Values estimated by a neural network for materials that may not exist:

We ran ML-r2SCAN with HSE06 band edges on an O substitutional on As in MgSiAs2 in I-42d (remark: further charges may be stable) and found that its transition level above valence band (0/-1) is 1.05 eV.
When a Cr substitutional on Sn in Cu2MgSnS4 in I-42m is calculated with ML-r2SCAN with HSE06 band edges (remark: further charges may be stable), the transition level above valence band (0/-1) is 1.11 eV.
When F on Se's site in ZnSe2 in C2/c is calculated with ML-r2SCAN+rVV10 with HSE06 band edges (remark: further charges may be stable), the transition level above valence band (0/-1) is 0.56 eV.
When a S substitutional on Sb in GaAl4Sb5 in Imm2 is calculated with ML-r2SCAN+rVV10 with HSE06 band edges (remark: further charges may be stable), the transition level above valence band (0/-1) is 1.24 eV.
When a S-on-Sc antisite defect in Pd3Sc2S6 in I-43m is calculated with ML-HSE06 (remark: further charges may be stable), the transition level above valence band (0/-1) is 1.05 eV.
When Li on Cd's site in HgCdTe2 in P3m1 is calculated with ML-HSE06 (remark: further charges may be stable), the transition level above valence band (0/-1) is 0.04 eV.
We ran ML-HSE06 on a H interstitial in NaSi2P3 in Cc (remark: further charges may be stable) and found that its transition level above valence band (0/-1) is 1.37 eV.
We ran ML-HSE06 on a Mg substitutional on Al in SbAlTe2 in I-42d (remark: further charges may be stable) and found that its transition level above valence band (0/-1) is 0.06 eV.